Estimated by a model fitted to DFT

{"formula": "zinc-blende gallium(III) arsenide", "case": "pair made of O in an interstitial position and a Si substitutional on Ga", "xc": "estimated HSE06", "binding energy (positive if they attract) (Fermi level at the conduction band's bottom) [eV]": 0.32}
{"formula": "4H-SiC", "sg": "P63mc", "case": "C on Si's site next to In on Si's site", "xc": "ML-estimated HSE06", "remark": "shallow levels aren't counted", "transition level below conduction band (0/-1) [eV]": 2.47}
{"formula": "rutile TiO2", "sg": "P42/mnm", "case": "C on O's site next to interstitial H", "xc": "ML-predicted HSE06", "binding energy (positive if they attract) (between neutral defects) [eV]": 1.15}
{"formula": "CaF2", "sg": "Fm-3m", "case": "Sn on Ca's site next to interstitial F", "xc": "ML-estimated HSE06", "remark": "shallow levels aren't counted", "transition level above valence band (-1/-3) [eV]": 8.82}
{"formula": "zinc-blende aluminium arsenide", "case": "N–vacancy pair moving on the As sublattice, q = +1", "xc": "ML-estimated r²SCAN", "migration barrier [eV]": 2.68}
{"formula": "hafnium zirconate", "sg": "Pc, no. 7", "case": "pair made of Zr on the O site and a P substitutional on Zr, ordered alloy structure", "xc": "ML-estimated HSE06", "remark": "shallow levels aren't counted", "transition level above valence band (+5/+3) [eV]": 2.89}
{"formula": "ferroelectric orthorhombic hafnium dioxide", "case": "pair made of a Ta substitutional on Hf and a Li substitutional on Hf", "xc": "ML-predicted HSE06", "binding energy (positive if they attract) (Li_Hf(-3) + Ta_Hf(-3) → Li_Hf–Ta_Hf(-6)) [eV]": -1.05}
{"formula": "WC-type tantalum mononitride", "case": "Zn–vacancy pair moving on the N sublattice", "xc": "ML-r²SCAN", "migration barrier [eV]": 4.75}
{"formula": "corundum aluminium oxide", "case": "interstitial W diffusion, q = +6", "xc": "ML-predicted HSE06", "migration barrier [eV]": 4.91}
{"formula": "diamond cubic Si", "sg": "Fd-3m", "case": "interstitial Be next to interstitial Na", "xc": "estimated HSE06", "binding energy (positive if they attract) (Fermi level at mid-gap) [eV]": 0.41}
{"formula": "bixbyite indium sesquioxide", "case": "pair made of an In vacancy defect and a Ca substitutional on In", "xc": "ML-HSE06", "binding energy (positive if they attract) (between neutral defects) [eV]": 1.42}
{"formula": "MgO", "sg": "Fm-3m", "case": "interstitial H next to interstitial Mg", "xc": "ML-estimated HSE06", "binding energy (positive if they attract) (H_i(+1) + Mg_i(+2) → H_i–Mg_i(+3)) [eV]": -0.67}
{"formula": "zinc-blende boron nitride", "case": "pair made of a Zr substitutional on B and an Ag substitutional on B", "xc": "ML-estimated HSE06", "remark": "shallow levels aren't counted", "transition level above valence band (+1/0) [eV]": 1.11}
{"formula": "zinc-blende gallium(III) phosphide", "case": "C–vacancy pair moving on the P sublattice, q = +2", "xc": "ML-r²SCAN", "migration barrier [eV]": 2.46}
{"formula": "monoclinic zirconium oxide", "case": "pair made of a W substitutional on Zr and a Sn substitutional on Zr", "xc": "surrogate HSE06", "remark": "shallow levels aren't counted", "transition level below conduction band (0/-2) [eV]": 1.04}
{"formula": "diamond-cubic germanium", "case": "pair made of a substitutional Sb atom and a substitutional C atom", "xc": "ML-HSE06", "binding energy (positive if they attract) (C_Ge(0) + Sb_Ge(+1) + e⁻ → C_Ge–Sb_Ge(0)) [eV]": 0.06}
{"formula": "zinc-blende InP", "sg": "F-43m", "case": "B on In's site next to interstitial Li", "xc": "ML-estimated HSE06", "binding energy (positive if they attract) (Fermi level at the valence band's top) [eV]": 0.02}
{"formula": "wurtzite beryllia", "case": "pair made of Na in an interstitial position and an O vacancy defect", "xc": "ML-HSE06", "binding energy (positive if they attract) (v_O(-2) + Na_i(+1) → v_O–Na_i(-1)) [eV]": 4.23}
{"formula": "wurtzite gallium(III) nitride", "case": "interstitial B diffusion, q = -1", "xc": "ML-predicted r²SCAN", "migration barrier [eV]": 1.71}
{"formula": "2H-WSe2", "sg": "P63/mmc", "case": "Li on W's site next to P on W's site", "xc": "ML-predicted HSE06", "binding energy (positive if they attract) (Li_W(-1) + P_W(-1) → Li_W–P_W(-2)) [eV]": 0.5}
{"formula": "zircon-type hafnium orthosilicate", "case": "interstitial Re diffusion, q = +1", "xc": "ML-predicted HSE06", "migration barrier [eV]": 1.49}
{"formula": "wurtzite zinc(II) oxide", "case": "interstitial Au diffusion, q = -1", "xc": "ML-r²SCAN", "migration barrier [eV]": 0.92}
{"formula": "beta-Ga2O3", "sg": "C2/m", "case": "N on O's site next to interstitial O", "xc": "ML-estimated HSE06", "remark": "shallow levels aren't counted", "transition level below conduction band (+1/0) [eV]": 1.96}
{"formula": "Si3N4", "sg": "P63/m", "case": "Sn migration by the interstitial mechanism, β-phase, charge +4", "xc": "ML-r²SCAN", "migration barrier [eV]": 0.58}